Properties predicted by machine learning for real and hypothetical materials:

intermetallic RuBiZnGa in Pmmm, No. 47 / ML-r2SCAN meta-GGA / ε″ (interband, 3 eV): 15.3
Sr2Sn3Al4Ge in P-4m2 / ML-r2SCAN meta-GGA / ε″ (interband, 3 eV): 21.9
intermetallic Y<sub>2</sub>Ag<sub>4</sub>Ga<sub>3</sub> in P-3m1, No. 164 / ML-r2SCAN meta-GGA / ε″ (interband, 3 eV): 9.9
lanthanum molybdenum nitride (La<sub>4</sub>Mo<sub>2</sub>N) in Fd-3m, No. 227 / ML-r2SCAN meta-GGA / ε″ (interband, 3 eV): 13.5
intermetallic MnRh<sub>7</sub> in Fm-3m, No. 225 / ML-r2SCAN meta-GGA / ε″ (interband, 3 eV): 14.5
Ge1 Ir1 S3 in P2<sub>1</sub>/m, No. 11 / ML-r2SCAN+rVV10 / ε″ (interband, 3 eV): 11.3
Ta24W7Fe in Fmmm / ML-r2SCAN meta-GGA / ε″ (interband, 3 eV): 16.5
intermetallic La<sub>8</sub>PtPd<sub>2</sub> in Pbam, No. 55 / ML-r2SCAN meta-GGA / ε″ (interband, 3 eV): 7.8
intermetallic V<sub>4</sub>NiRu<sub>5</sub> in P4/mmm, No. 123 / ML-r2SCAN meta-GGA / ε″ (interband, 3 eV): 33.3
Al2 C1 N1 P4 in P-3m1, No. 164 / ML-r2SCAN meta-GGA / ε″ (interband, 3 eV): 7.9
intermetallic Sr<sub>2</sub>ZnGa<sub>3</sub> in Fmmm, No. 69 / ML-r2SCAN meta-GGA / ε″ (interband, 3 eV): 8.0
Cr12 Ge4 Sb3 Se6 Te4 Zr4 in P-6m2, No. 187 / ML-r2SCAN+rVV10 / ε″ (interband, 3 eV): 13.5
gold tin arsenide (Au<sub>4</sub>SnAs<sub>10</sub>) in R3m, No. 160 / ML-r2SCAN meta-GGA / ε″ (interband, 3 eV): 18.8
calcium palladium nickel germanide (Ca<sub>2</sub>PdNi<sub>3</sub>Ge<sub>4</sub>) in P-4m2, No. 115 / ML-r2SCAN meta-GGA / ε″ (interband, 3 eV): 6.71
intermetallic MgW<sub>2</sub>Cu<sub>6</sub> in P6/mmm, No. 191 / ML-r2SCAN meta-GGA / ε″ (interband, 3 eV): 15.0
Au5 Ge1 Sb4 in P321, No. 150 / ML-r2SCAN meta-GGA / ε″ (interband, 3 eV): 10.3
AlGaGe2Pd2Au4 in P4/mbm / ML-r2SCAN meta-GGA / ε″ (interband, 3 eV): 11.1
Ge10 Hf3 Pt5 Sc12 in I4/mcm, No. 140 / ML-r2SCAN meta-GGA / ε″ (interband, 3 eV): 14.0
intermetallic Ag<sub>4</sub>Zn<sub>2</sub>Ir<sub>3</sub> in C2/m, No. 12 / ML-r2SCAN meta-GGA / ε″ (interband, 3 eV): 13.2
As2 P1 Ta4 in I4/mmm, No. 139 / ML-r2SCAN meta-GGA / ε″ (interband, 3 eV): 15.8
Zr2Ru5CoB2 in P4/mbm / ML-r2SCAN meta-GGA / ε″ (interband, 3 eV): 24.0
intermetallic Mg<sub>15</sub>Sc<sub>4</sub>Ag<sub>4</sub>Ru<sub>15</sub> in R-3m, No. 166 / ML-r2SCAN meta-GGA / ε″ (interband, 3 eV): 13.5
SrPdY6 in P4/mmm / ML-r2SCAN meta-GGA / ε″ (interband, 3 eV): 7.09
intermetallic Al<sub>3</sub>InSn in Pmmn, No. 59 / ML-r2SCAN meta-GGA / ε″ (interband, 3 eV): 7.40